Machine-learning estimates, not calculations

Formula	Functional	Remark	Result
Pm-3m TiRe(100) on R3m GeTe(11-20)	ML-predicted r²SCAN+rVV10	this method failed a lab check: work of separation	work of separation per unit area 3.3 J m⁻²
Pm-3m TaIr3(111) on F-43m AgI(111)B	ML-predicted r²SCAN+rVV10	this method failed a lab check: work of separation	work of separation per unit area 1.45 J m⁻²
Bi4Se3(0001)/NdCd(110) interface	ML-predicted r²SCAN+rVV10	-	work of separation per unit area 1.72 J m⁻²
V3Si(100)/trigonal SiO2(01-11) interface	ML-predicted r²SCAN+rVV10	this method failed a lab check: work of separation	work of separation per unit area 2.35 J m⁻²
P213 PtAl(111) on Fd-3m Ge(111)	ML-predicted r²SCAN+rVV10	this method failed a lab check: work of separation	work of separation per unit area 2.83 J m⁻²
cubic CsPbBr3(110)/Mg2GeO4(110) interface	ML-predicted r²SCAN+rVV10	-	work of separation per unit area 1.02 J m⁻²
Pm-3m PdCu3(100) on P63/m Nb3Te4(10-10)	ML-predicted r²SCAN+rVV10	-	work of separation per unit area 1.79 J m⁻²
P4/nmm SnO(001) on Pnma Cd2GeAs4(001)	ML-predicted r²SCAN+rVV10	-	work of separation per unit area 0.34 J m⁻²
Cd(0001)/Os(0001) interface	ML-predicted r²SCAN+rVV10	-	work of separation per unit area 2.75 J m⁻²
HfO2(100) (polar orthorhombic hafnia structure) with a Ga(010) overlayer	ML-predicted r²SCAN+rVV10	this method failed a lab check: a work of adhesion's change between two substrates	interface separation energy 0.92 J m⁻²
TiC(100)/AlN(10-10) interface	ML-predicted r²SCAN+rVV10	this method failed a lab check: work of separation	work of separation per unit area 1.55 J m⁻²
ZrSiO4(100) (zircon structure) with a Ba(110) overlayer	ML-predicted r²SCAN+rVV10	this method failed a lab check: a work of adhesion's change between two substrates	interface separation energy 0.99 J m⁻²
Pm-3n W(110) on Fm-3m Au(111)	ML-predicted r²SCAN+rVV10	-	work of separation per unit area 4.06 J m⁻²
Sb(0001)/KLuS2(10-14) interface	ML-predicted r²SCAN+rVV10	this method failed a lab check: work of separation	work of separation per unit area 0.36 J m⁻²
HfH2(101)/AlSb(110) interface	ML-predicted r²SCAN+rVV10	this method failed a lab check: work of separation	work of separation per unit area 1.26 J m⁻²
HoTl(111)/Ta2GaC(0001) interface	ML-predicted r²SCAN+rVV10	-	work of separation per unit area 3.23 J m⁻²
NbC(110) (rock salt structure) with a Pt(111) overlayer	ML-predicted r²SCAN+rVV10	this method has passed no lab check, and failed one on pairs that react	interface separation energy 4.43 J m⁻²
Mo-terminated SrMoO3(001) (cubic perovskite structure) with a Sr(001) overlayer	ML-predicted r²SCAN+rVV10	this method has passed no lab check, and failed one on pairs that react	interface separation energy 1.63 J m⁻²
NbIr(110)/SiS2(110) interface	ML-predicted r²SCAN+rVV10	this method failed a lab check: work of separation	work of separation per unit area 1.23 J m⁻²
I4/mmm NbGa3(101) on F-43m CuI(110)	ML-predicted r²SCAN+rVV10	this method failed a lab check: work of separation	work of separation per unit area 1.11 J m⁻²
F-43m ZnTe(100) on P4/nmm PrSF(001)	ML-predicted r²SCAN+rVV10	-	work of separation per unit area 0.39 J m⁻²
Nb2GaC(0001)/Bi2SiO5(100) interface	ML-predicted r²SCAN+rVV10	this method failed a lab check: work of separation	work of separation per unit area 4.27 J m⁻²
AlB2(10-11)/cubic TaN(100) interface	ML-predicted r²SCAN+rVV10	-	work of separation per unit area 2.33 J m⁻²
Nb2C(01−12) (anti-CdI2 structure) with a W(110) overlayer	ML-predicted r²SCAN+rVV10	this method has passed no lab check, and failed one on pairs that react	interface separation energy 4.2 J m⁻²
TaSi2(0001)/MgAg(111) interface	ML-predicted r²SCAN+rVV10	-	work of separation per unit area 2.47 J m⁻²
Fm-3m MgO(100) on Ibam SiSe2(110)	ML-predicted r²SCAN+rVV10	-	work of separation per unit area 0.24 J m⁻²
Cu(100)/CdZnTe2(001) [zincblende (100)] interface	ML-predicted r²SCAN+rVV10	this method failed a lab check: work of separation	work of separation per unit area 1.19 J m⁻²
CsCl(110)/Mg2Sn(110) interface	ML-predicted r²SCAN+rVV10	-	work of separation per unit area 0.4 J m⁻²
Fd-3m LaPt2(111) on P63/mmc Tm(0001)	ML-predicted r²SCAN+rVV10	-	work of separation per unit area 3.14 J m⁻²
Zr(10-11)/MgF2(110) interface	ML-predicted r²SCAN+rVV10	this method failed a lab check: work of separation	work of separation per unit area 1.05 J m⁻²
Cu2CdGeTe4(001)/rhombohedral Ga2O3(0001) interface	ML-predicted r²SCAN+rVV10	-	work of separation per unit area 0.57 J m⁻²
Ba2ZnBi2(011)/BaWO4(101) interface	ML-predicted r²SCAN+rVV10	-	work of separation per unit area 0.68 J m⁻²